Learned estimates of DFT results for real and hypothetical materials

ML-DFT-r2SCAN gives monoclinic Li4TcI2Cl3 in P2_1, no. 4 an effective hole mass of 5 mₑ.
ML-DFT-r2SCAN gives K2Ca2CdSi3O10 in P-1 an effective hole mass of 7 mₑ.
ML-DFT-r2SCAN predicts that CsKSnF6 in P312 has an effective hole mass of 29 mₑ.
ML-r²SCAN+rVV10 gives cubic Fr2NaNdBr6 in Fm-3m, no. 225 an effective hole mass of 1.9 mₑ.
ML-r²SCAN+U predicts that apatite-type Ba5Mn3O12F has an effective hole mass of 15 mₑ.
ML-HSE06 with spin-orbit coupling where it matters, averaged at 300 K, over all directions gives tetragonal LiIn3As2Se2 in P-4m2, no. 115 a direction-averaged hole mass from HSE06 of 0.5 mₑ.
ML-r²SCAN+U predicts that monoclinic FeAlTiO5 in C2/m, no. 12 has an effective hole mass of 4 mₑ.
ML-DFT-r2SCAN gives rhombohedral Li2ZnF4 in R-3, no. 148 an effective hole mass of 12 mₑ.